Estimates from a network trained on simulations for real and hypothetical materials:

As2Se6Zn3 [C2/c] was studied in ML-HSE06 hybrid DFT, where its estimated VBM–CBM gap equals 2.16 eV. Within ML-HSE06 hybrid DFT, GaGePSi [R3m] is found to have an estimated VBM–CBM gap of 1.24 eV. Within ML-HSE06 hybrid DFT, Tl2SrBr4 [Pbam] is found to have an estimated VBM–CBM gap of 3.81 eV. BaCaPrS11Si2Sn2 [P2_1/c] was studied in ML-DD-r2SCANH with spin-orbit coupling (remark: 4f levels left out), where its estimated VBM–CBM gap equals 2.26 eV. Ti2Te3O [P-3m1] was studied in ML-HSE06 hybrid DFT, where its estimated VBM–CBM gap equals 0.00 eV. Within ML-HSE06 hybrid DFT, AuZn31P32 [P-43m] is found to have an estimated VBM–CBM gap of 0.00 eV. BaBrCEu [R3m] was studied in ML-HSE06 hybrid DFT, where its estimated VBM–CBM gap equals 0.38 eV. Within ML-G0W0 with spin-orbit coupling, Ag2Na2Te4Ti [C222] is found to have an estimated VBM–CBM gap of 1.73 eV.